compound	space group	method	lowest plasmon frequency [eV]
LaB₂TiGe	P4/nmm	ML-DFT-r2SCAN	15
SrNiPdGe₂	I4̄m2	ML-DFT-r2SCAN	14
Ca₂Pt₄InAl₃	P4̄m2	ML-DFT-r2SCAN	13
Cu₃GeTe₄	I4̄2m	ML-DFT-r2SCAN	16
Y2FeB10	Pbam	ML-DFT-r2SCAN	20
Ti₃WSiB₇	Cmcm	ML-DFT-r2SCAN	23
Al₉Sb₆Ru₂Rh₄	P3̄m1	ML-DFT-r2SCAN	18
Ca₄Ge	I4/m	ML-DFT-r2SCAN	10
Sc5Pd4Ag	P4/mmm	ML-DFT-r2SCAN	11
Y5Ni2Bi	I4/mcm	ML-DFT-r2SCAN	13
MgTaNiIr	P4mm	ML-DFT-r2SCAN	16
Zr8CN3	C2/m	ML-DFT-r2SCAN	17
AlInCuTeAu₆	P2₁/m	ML-DFT-r2SCAN	11
Zr₂Ta₂Pt₃	P6/mmm	ML-DFT-r2SCAN	15
Zn₁₂GeIrRh₄	P3̄m1	ML-DFT-r2SCAN	15
Y₅TaTe₈Pt	I4/mmm	ML-DFT-r2SCAN	17
Y₂TiCu₄Si₃	P4̄m2	ML-DFT-r2SCAN	16
CaRu₂B₂N	I4/mmm	ML-DFT-r2SCAN	15
Ba₆Cr₄In₃Bi₅Au₂	P6̄m2	ML-r2SCAN+rVV10	11
LaYCo₂Sn₂C	Cm	ML-DFT-r2SCAN	14
ScTiGaSiIr₄	Amm2	ML-DFT-r2SCAN	19
Sc₉Mn₃Al₁₆Rh₃Au	P4/mmm	ML-DFT-r2SCAN	16
SrZn6Ga2	P4/mmm	ML-DFT-r2SCAN	12
Nb₂AuN	R3̄m	ML-DFT-r2SCAN	14
Sr₃Pt₂Ge₄	C2/m	ML-DFT-r2SCAN	13
Ca₁₄HoMg₂Ga₄	R3̄c	ML-DFT-r2SCAN	10
U₄BCa₃	Cmmm	ML-DFT-r2SCAN	12
YAu₄Pd₉	I4/mcm	ML-DFT-r2SCAN	15
Sr₂PdAg₃Al₄	P4̄m2	ML-DFT-r2SCAN	11
Gd₂₄Bi₁₂Te₉AsS₂	Fm3̄m	ML-r2SCAN+rVV10	15
Ge₅Pd₂₄Se₅	P3m1	ML-DFT-r2SCAN	16
Sr₅Al₄In₅Cu₅Sn₆	I4̄m2	ML-DFT-r2SCAN	12